* Sr2NiO5 (strontium nickel oxide) in Cmcm, (100) surface: ML-r²SCAN ionisation energy 4.46 eV
* Gd2VO5 (gadolinium vanadium oxide) in C2/c, (111) surface: ML-r2SCAN+U+rVV10 ionisation energy 4.19 eV
* Ca4TeO3 in R3m, (11-20) surface: ML-r²SCAN ionisation energy 3.59 eV
* TlLaS2 (thallium lanthanum sulfide) in R-3m, (0001) surface: ML-r2SCAN+rVV10 ionisation energy 4.86 eV
* TlIn5S7 (thallium indium sulfide) in P2_1/m, (10-1) surface: ML-r2SCAN+rVV10 ionisation energy 5.48 eV
* SrSiF6 (strontium hexafluorosilicate) in C2/c, (111) surface: ML-r2SCAN+rVV10 ionisation energy 9.30 eV
* (001) K2NiF4-type La2NiO4 surface: ML-r²SCAN ionisation energy 3.79 eV
* BiMg2O2(PO4) in Cmcm, (130) surface: ML-r2SCAN+rVV10 ionisation energy 5.92 eV
* (010) C3H3F3N4 surface in P2_1/c: ML-r²SCAN ionisation energy 6.96 eV
* (11-1) LiTl2SbO4 surface in C2/c: ML-r²SCAN ionisation energy 5.10 eV
* CsDyHgSe3 in Cmcm, (010) surface: ML-r2SCAN+rVV10 (remark: 4f levels left out) ionisation energy 3.00 eV
* LiMg2GaTe4 (lithium magnesium gallium telluride) in C2/m, (001) surface: ML-r2SCAN+rVV10 ionisation energy 5.27 eV
* (0001) Te15O42(PO4)2 surface in R-3: ML-r²SCAN ionisation energy 8.09 eV
* (010) PbGeO4 surface in P2/c: ML-r²SCAN ionisation energy 7.65 eV
* MgH2 (magnesium hydride) in P2_1/c, (11-1) surface: ML-r2SCAN+rVV10 ionisation energy 5.96 eV
* (10-1) TiIn4SiO10 surface in P2_1: ML-r²SCAN ionisation energy 6.70 eV